According to ML-GW (G0W0 from r2SCAN), Pb2La(CO3)3F (No. 11) has an estimated VBM–CBM gap of 6.6 eV.

According to ML-DD-r2SCANH with spin-orbit coupling, BaP4O11 (No. 14) has an estimated VBM–CBM gap of 10.0 eV.

According to ML-HSE06, rubidium iodate (RbIO3) (No. 160) has an estimated VBM–CBM gap of 4.0 eV.

At the ML-HSE06 level, RaGdAgS3 (No. 12) shows an estimated VBM–CBM gap of 1.9 eV.

According to ML-HSE06, Y6CoTe5 (No. 12) has an estimated VBM–CBM gap of 0.0 eV.

According to ML-DD-RSH-CAM, tin nitride (Sn3N4) (No. 176) has an estimated VBM–CBM gap of 2.2 eV.

According to ML-HSE06, AlNbMoO7 (No. 15) has an estimated VBM–CBM gap of 4.1 eV.

At the ML-HSE06 level, Zn2Si3CN4 (No. 4) shows an estimated VBM–CBM gap of 4.7 eV.

According to ML-HSE06, Li(NH3)B3H8 (No. 9) has an estimated VBM–CBM gap of 7.5 eV.

At the ML-HSE06 level, Si(SO4)2 (No. 12) shows an estimated VBM–CBM gap of 7.4 eV.

At the ML-HSE06 level, CuBi4AsSe2 (No. 167) shows an estimated VBM–CBM gap of 0.0 eV.

According to ML-HSE06, Na2InRhBr8 (No. 38) has an estimated VBM–CBM gap of 2.6 eV.

According to ML-HSE06, Sc2Hg3SiS6 (No. 19) has an estimated VBM–CBM gap of 2.1 eV.

According to ML-HSE06, Mn3Br7H (No. 8) has an estimated VBM–CBM gap of 0.4 eV.

According to ML-HSE06, TlRb2NiO2 (I4/mmm) has an estimated VBM–CBM gap of 1.9 eV.

At the ML-HSE06 level, Zn2Al2RhVO9 (No. 12) shows an estimated VBM–CBM gap of 2.4 eV.

At the ML-HSE06 level, ordered Cs0.5Na0.5HgF3 (No. 26) shows an estimated VBM–CBM gap of 3.0 eV.

At the ML-HSE06 level, ordered CsIn0.5Ga0.5O2 (No. 82) shows an estimated VBM–CBM gap of 3.9 eV.

According to ML-HSE06, Ca2CoSbO6 (P21/c) has an estimated VBM–CBM gap of 3.0 eV.

At the ML-HSE06 level, Cs2Hg2Te2S (C2/m) shows an estimated VBM–CBM gap of 1.4 eV.

At the ML-HSE06 with spin-orbit coupling level, Sr2Zn(BO3)2 (No. 12) shows an estimated VBM–CBM gap of 5.8 eV.

At the ML-HSE06 level, Cs2AgScCl6 (No. 12) shows an estimated VBM–CBM gap of 4.7 eV.

At the ML-evGW0 level, GaSeS (No. 9) shows an estimated VBM–CBM gap of 2.5 eV.

According to ML-HSE06, BiCo2O6 (No. 136) has an estimated VBM–CBM gap of 0.0 eV.

At the ML-HSE06 level, SrCa8N6 (No. 12) shows an estimated VBM–CBM gap of 1.9 eV.

At the ML-HSE06 level, PdSbSe (No. 198) shows an estimated VBM–CBM gap of 0.0 eV.

According to ML-HSE06, K5AlO4 (P21/c) has an estimated VBM–CBM gap of 3.7 eV.

According to ML-HSE06, Ca3Mg2Ni3O8 (No. 4) has an estimated VBM–CBM gap of 4.3 eV.

According to ML-HSE06, CeSe2I2 (No. 12) has an estimated VBM–CBM gap of 1.4 eV.

At the ML-HSE06 level, Cs5Tl3CuHg3Cl23 (No. 107) shows an estimated VBM–CBM gap of 1.4 eV.

At the ML-HSE06 level, Y(ClO3)3 (No. 146) shows an estimated VBM–CBM gap of 6.5 eV.

According to ML-HSE06, Cs2ScPuO6 (Fm-3m) has an estimated VBM–CBM gap of 2.8 eV.